Machine-learning estimates, not calculations

According to ML-estimated r2SCAN+rVV10, orthorhombic Ni2Si(001) grown on antifluorite Na2O(111) (remark: this method failed a lab check: work of separation) has a W_sep of 1.06 J/m².
According to ML-estimated r2SCAN+rVV10, 413 MAX phase AlTi4N3(0001) grown on rhombohedral double perovskite Ba2BiSbO6(01-12) (remark: this method failed a lab check: work of separation) has a W_sep of 1.86 J/m².
According to ML-estimated r2SCAN+rVV10, Tl(0001) on Mg-ended MgB2(0001) (aluminium diboride structure) (remark: this method has passed no lab check, and failed one on pairs that react) has a W_sep of 1.3 J/m².
According to ML-estimated r2SCAN+rVV10, β-Ta2N(11-2-1) grown on orthorhombic Cu2GeTe3(010) has a W_sep of 2.06 J/m².
According to ML-estimated r2SCAN+rVV10, Cmcm TiSi2(021) on Fm-3m Ag(110) has a W_sep of 1.97 J/m².
According to ML-estimated r2SCAN+rVV10, P4/mmm TiAlN2(001) [rock salt (100)] on P-6m2 WC(10-11) has a W_sep of 3.41 J/m².
According to ML-estimated r2SCAN+rVV10, P-6m2 WC(10-10) on P4/mbm V3B2(110) has a W_sep of 6.19 J/m².
According to ML-estimated r2SCAN+rVV10, cubic ScAs(100) grown on tetragonal LaCuOSe(101) (remark: this method failed a lab check: work of separation) has a W_sep of 1.29 J/m².
According to ML-estimated r2SCAN+rVV10, V(110) on a LaGaO3(100) substrate (remark: this method failed a lab check: a work of adhesion's change between two substrates) has a W_sep of 3.23 J/m².
At the ML-estimated r2SCAN+rVV10 level, hexagonal Ru(10-10) grown on hexagonal Ta2GaC(0001) shows a W_sep of 6.31 J/m².
According to ML-estimated r2SCAN+rVV10, hexagonal Zr(0001) grown on rhombohedral As(0001) has a W_sep of 1.94 J/m².
According to ML-estimated r2SCAN+rVV10, B1 LaBi(100) grown on B1 MgO(100) (remark: this method failed a lab check: work of separation) has a W_sep of 0.44 J/m².
According to ML-estimated r2SCAN+rVV10, cubic Sc3InN(111) grown on cubic TiW(100) [bcc (100)] has a W_sep of 3.11 J/m².
According to ML-estimated r2SCAN+rVV10, hexagonal Ru7B3(0001) grown on cubic Rb2SnCl6(111) (remark: this method failed a lab check: work of separation) has a W_sep of 1.32 J/m².
At the ML-estimated r2SCAN+rVV10 level, Cu(111) on a Ta-terminated Ta2AlC(0001) substrate (remark: this method has passed no lab check, and failed one on pairs that react) shows a W_sep of 4.36 J/m².
At the ML-estimated r2SCAN+rVV10 level, Pm-3m TbZn(110) on P6/mmm TiB2(10-12) shows a W_sep of 3.17 J/m².
According to ML-estimated r2SCAN+rVV10, P63mc AlN(0001)A on R-3m Cs2O(0001) has a W_sep of 0.67 J/m².
According to ML-estimated r2SCAN+rVV10, CuAu(101) on a WO2(111) substrate (remark: this method has passed no lab check, and failed one on pairs that react) has a W_sep of 1.95 J/m².
According to ML-estimated r2SCAN+rVV10, Au(111) on C(110) (diamond structure) (remark: this method failed its lab check) has a W_sep of 2.02 J/m².
At the ML-estimated r2SCAN+rVV10 level, tetragonal Mo2B(101) grown on NaCl-type LiI(110) (remark: this method failed a lab check: work of separation) shows a W_sep of 1.01 J/m².
According to ML-estimated r2SCAN+rVV10, orthorhombic Ir3Si4(100) grown on tetragonal BaTiO3(100) (remark: this method failed a lab check: work of separation) has a W_sep of 2.01 J/m².
At the ML-estimated r2SCAN+rVV10 level, Ru(0001) on PtSi(111) (MnP structure) (remark: this method has passed no lab check, and failed one on pairs that react) shows a W_sep of 3.81 J/m².
According to ML-estimated r2SCAN+rVV10, cubic YIr2(110) grown on hexagonal LaCu2(10-11) has a W_sep of 3.28 J/m².
At the ML-estimated r2SCAN+rVV10 level, C2/m BaBiO3(10-1) on I-42d CuInTe2(110) shows a W_sep of 1.12 J/m².